## amorphous Ge11Sb2Te87
ML-r²SCAN+D3 results
remark: a learned potential made the glass
formation energy: 0.10 eV/atom

## RhYP (I4<sub>1</sub>md)
ML-r²SCAN results
shear elastic modulus: 45.6 GPa

## Y3Ni2P3 (Cmcm)
ML-r²SCAN results
electrical resistivity at 300 K: 52 μΩ·cm

## ZrMgSe<sub>3</sub>O<sub>12</sub>(010) slab (Pna2<sub>1</sub>)
ML-RPBE results
Cl adsorption energy (RPBE): 0.71 eV

## YBa<sub>2</sub>O<sub>3</sub>Cl (P4/nmm)
ML-r²SCAN results
ΔH<sub>f</sub>: -3.28 eV/atom

## β-Al0.25In0.25Ga1.5O3/β-Al1.5In0.5O3 on β-Al0.75In0.5Ga0.75O3(001)
an ML model of a dielectric-dependent hybrid+SOC results
remark: this method failed a lab check
CBM of β-Al<sub>1.5</sub>In<sub>0.5</sub>O<sub>3</sub> relative to β-Al<sub>0.25</sub>In<sub>0.25</sub>Ga<sub>1.5</sub>O<sub>3</sub>: 0.78 eV

## Na4TeCl2 (I-42d)
ML-r²SCAN+rVV10 results
effective hole mass: 2.04 mₑ

## carborundum (F-43m), As substitutional on Si
ML-HSE06 results
remark: further charges may be stable
acceptor ionization energy (0/−1): 2.65 eV

## a-Si<sub>0.47</sub>Al<sub>0.43</sub>Ta<sub>0.1</sub>O<sub>1.84</sub>
ML-r²SCAN results
remark: a learned potential made the glass
formation energy: -2.98 eV/atom

## Ti<sub>2</sub>ScSe<sub>6</sub> (P-31m)
ML-r²SCAN+rVV10 results
shear elastic modulus: 16.9 GPa

## CuPd (110) on top of SiC (110) (zinc blende type)
ML-r²SCAN+rVV10 results
remark: this method failed a lab check
work of separation (WoS): 3.21 J/m²

## trihafnium tetranitride (Cmcm), C substitutional on N
ML-HSE06 results
remark: further charges may be stable
acceptor ionization energy (0/−1): 0.53 eV